A fitted model's guesses (not calculations).

## (112) Gd₂RuN₃ surface (#71)
ML-r2SCAN results
E_vac − EF: 3.67 eV

## monoclinic perovskite bismuth scandate, Cl_O, optimal growth conditions for forming the defect
ML-r2SCAN with HSE06 band edges results
remark: further charges may be stable
midgap formation energy: 1.77 eV

## Y₂Au₃Sn₂ (#166)
ML-r2SCAN, from the Fermi surface results
direction-averaged plasma frequency: 3.46 eV

## CoVO₄ (#13), at a temperature of 300 K
ML-r2SCAN+U results
lattice thermal conductivity without isotope scattering: 14.2 W/m-K